compound  space group  method  formation energy [eV/atom]
Ba<sub>7</sub>Sr<sub>5</sub>  Cmc2<sub>1</sub>  ML-DFT (r2SCAN)  0.0
Ag<sub>4</sub>H<sub>2</sub>Se  C2/m  ML-DFT (r2SCAN)  0.1
Rh2Ti3Se7S  P-1  ML-hybrid DFT (HSE06)  -1.1
Sr2Ag2RuO6  C2/m  ML-DFT (r2SCAN)  -1.5
CrSnGeO4  P-6  ML-DFT (r2SCAN)  -1.7
Li<sub>7</sub>Fe<sub>4</sub>Co<sub>4</sub>P<sub>8</sub>  Pmm2  ML-DFT (r2SCAN)  -0.6
Y<sub>2</sub>Ir<sub>2</sub>Si  C2/c  ML-DFT (r2SCAN)  -1.0
Hf<sub>2</sub>Ga<sub>4</sub>C<sub>5</sub>  R-3m  ML-DFT (r2SCAN)  -0.2
Ba<sub>2</sub>Ca<sub>4</sub>Zr<sub>2</sub>ScCu<sub>6</sub>  P4/mmm  ML-DFT (r2SCAN)  0.0
Gd2Y6Zn3Ni18  P321  ML-DFT (r2SCAN)  -0.4
Hf<sub>2</sub>Mn<sub>5</sub>Al<sub>3</sub>Ga<sub>2</sub>Rh<sub>2</sub>  C2/m  ML-DFT (r2SCAN)  -0.5
MoRu<sub>3</sub>P<sub>2</sub>  Pmc2<sub>1</sub>  ML-DFT (r2SCAN)  -0.5